Read every value below as a machine-learned estimate of what the stated method would give, not as a calculation or measurement. Some random noise has been added.

The estimated r2SCAN best-site segregation energy for zirconium digermanide on SiGe(110) with one Mo atom in an interstitial position at the interface (remark: an idealized interface) is -1.9 eV.
In the case of substitutional C in the interfacial region of LaNi3 (relaxed from COD 1539220)/silicon(111) (remark: an idealized interface), the dopant segregation energy (best interface site relative to the semiconductor interior, negative if the interface is preferred) from estimated r2SCAN is -0.53 eV.
Estimated r2SCAN | the B-on-Si substitution at the junction of osmium (hcp) and silicon(001) (remark: an idealized interface) | bulk-to-interface segregation energy | about -0.7 eV
Here the segregation energy (best interface site versus semiconductor bulk, negative values favour pile-up) for the Co_i defect at an interface site in the V3Pt/germanium(111) stack (remark: an idealized interface) is given by estimated r2SCAN as -1.3 eV.
For F at an interstitial site at the boundary between silicon(001) and a film of scandium phosphide (remark: an idealized interface), the segregation energy (best interface site versus semiconductor bulk, negative values favour pile-up) expected from estimated r2SCAN is -2.8 eV.
Entry for the platinum ditelluride (relaxed from COD 1537197)/silicon(110) interface with a single Hf interstitial (remark: an idealized interface): estimated r2SCAN segregation energy per dopant atom = -2.8 eV.
The estimated r2SCAN minimum segregation energy (interface minus semiconductor interior, at the most favourable site) for an interstitial Ta atom at the buried interface of TaSn2-covered silicon(001) (remark: an idealized interface) is about -2.2 eV.
The estimated r2SCAN value of the best-site segregation energy for a single S atom replacing Si sitting between the titanium monoboride film and the silicon(001) surface (remark: an idealized interface) is about -2.9 eV.
In the case of the lanthanum dicarbide/silicon(001) heterointerface hosting a single N interstitial (remark: an idealized interface), the dopant segregation energy (best interface site relative to the semiconductor interior, negative if the interface is preferred) from estimated r2SCAN is -3.2 eV.
In this work, the interfacial segregation energy for the N_Si substitutional defect at the interface that silicon(110) forms with IrSn2 (remark: an idealized interface) at the estimated r2SCAN level is -2.4 eV.
Question: For interstitial C at the junction of a-In0.8Nb0.2O1.7 and silicon(001) (remark: an idealized interface; a learned potential made the glass), what is the segregation energy in estimated r2SCAN? Answer: -3.0 eV.
Next is B at an interstitial site at the NbIr/silicon(110) interface (remark: an idealized interface), where estimated r2SCAN puts the segregation energy (energy change on moving the dopant from inside the semiconductor to its most stable interface site) at about -2.8 eV.
Using estimated r2SCAN, we find that the bulk-to-interface transfer energy (dopant energy at the best interface site minus that in the semiconductor) for an interface between calcium (fcc) and SiGe(110) containing Te substituting for Si (remark: an idealized interface) is -3.0 eV.
